Surrogate-model predictions

compound	theory	remark	work of separation [J m⁻²]
cubic aluminum phosphide (110) with an orthorhombic platinum tetrafluoride (100) overlayer	ML-predicted r²SCAN+rVV10	-	3.06
film of CuPd (110) on orthorhombic perovskite-type sodium tantalate (010)	ML-predicted r²SCAN+rVV10	this method failed a lab check: a work of adhesion's change between two substrates	0.73
Pnma PdSi(111) on I4/mmm In(001)	ML-predicted r²SCAN+rVV10	-	1.85
tetragonal copper dialuminide (211) with a cubic LaPd3 (110) overlayer	ML-predicted r²SCAN+rVV10	-	3.54
perovskite yttrium scandate (001) with a double perovskite tricalcium tungstate (10-1) overlayer	ML-predicted r²SCAN+rVV10	-	2.98
Cmc21 WP2(010) on P4/mmm Ca3BN3(110)	ML-predicted r²SCAN+rVV10	this method failed a lab check: work of separation	1.32
tetragonal AlInP2 (100) [zincblende (110)] with a cubic sodium bromide (100) overlayer	ML-predicted r²SCAN+rVV10	-	0.25
enargite-type copper selenophosphate (010) with an orthorhombic dicesium trisulfide (110) overlayer	ML-predicted r²SCAN+rVV10	-	0.35
hexagonal gallium nitride (10-10) with a fcc rhodium (110) overlayer	ML-predicted r²SCAN+rVV10	this method failed a lab check: work of separation	2.54
orthorhombic chromium sulfide bromide (001) with a tetragonal pentamolybdenum trisilicide (101) overlayer	ML-predicted r²SCAN+rVV10	this method failed a lab check: work of separation	0.65
fluorite calcium fluoride (110) with a β-YSF (0001) overlayer	ML-predicted r²SCAN+rVV10	-	1.26
I4/mcm Mo5Si3(101) on Im-3m Li(110)	ML-predicted r²SCAN+rVV10	-	2.17
trigonal SrMg2Sb2 (0001) with a hexagonal cadmium sulfide (0001)B overlayer	ML-predicted r²SCAN+rVV10	-	1.04
Pmmn Cu3Al(001) on Pm-3m KZnF3(100)	ML-predicted r²SCAN+rVV10	this method failed a lab check: work of separation	1
orthorhombic nickel monosilicide (001) with a bcc potassium (110) overlayer	ML-predicted r²SCAN+rVV10	-	1.19
rock-salt terbium nitride (100) with a CrB-type tantalum monoboride (010) overlayer	ML-predicted r²SCAN+rVV10	this method failed a lab check: work of separation	2.95
fcc gold (100) with a hexagonal LaGa2 (0001) overlayer	ML-predicted r²SCAN+rVV10	-	2.92
cubic yttrium dodecaboride (110) with a tetragonal TiGa3 (112) overlayer	ML-predicted r²SCAN+rVV10	-	3.03
rhombohedral KLaTe2 (0001) with a rhombohedral CaGa2As2 (11-20) overlayer	ML-predicted r²SCAN+rVV10	-	0.4
tetragonal scandium vanadate (101) with a B2 HoRh (100) overlayer	ML-predicted r²SCAN+rVV10	this method failed a lab check: work of separation	2.26
Fm-3m Al(100) on I-42d AgGaS2(101)	ML-predicted r²SCAN+rVV10	this method failed a lab check: work of separation	1.42
tetragonal barium tungstate (101) with a tetragonal dinickel boride (110) overlayer	ML-predicted r²SCAN+rVV10	this method failed a lab check: work of separation	0.88
cubic zinc selenide (110) with a hexagonal niobium gallium carbide (10-10) overlayer	ML-predicted r²SCAN+rVV10	this method failed a lab check: work of separation	0.92
orthorhombic barium titanate (100) with an orthorhombic Sr3P4 (110) overlayer	ML-predicted r²SCAN+rVV10	-	1.32
hexagonal beryllium oxide (10-10) with an orthorhombic nickel germanide (001) overlayer	ML-predicted r²SCAN+rVV10	this method failed a lab check: work of separation	0.6
tetragonal V3B2 (100) with a rhombohedral bismuth (0001) overlayer	ML-predicted r²SCAN+rVV10	-	2.07
P63/mmc WS2(0001) on Fm-3m K2Se(111)	ML-predicted r²SCAN+rVV10	-	0.25
α-SnWO4 (010) with a cubic Ba3SnO (110) overlayer	ML-predicted r²SCAN+rVV10	this method failed a lab check: work of separation	1.35
hexagonal BaAgP (10-10) with a fcc nickel (111) overlayer	ML-predicted r²SCAN+rVV10	this method failed a lab check: work of separation	1.9
tetragonal InGaSb2 (001) [zincblende (100)] with an orthorhombic Nb3B4 (001) overlayer	ML-predicted r²SCAN+rVV10	this method failed a lab check: work of separation	2.72
cubic copper(I) chloride (110) with a fcc copper (111) overlayer	ML-predicted r²SCAN+rVV10	this method failed a lab check: work of separation	1.19
cubic germanium telluride (110) with a hcp thallium (10-11) overlayer	ML-predicted r²SCAN+rVV10	this method failed a lab check: work of separation	0.63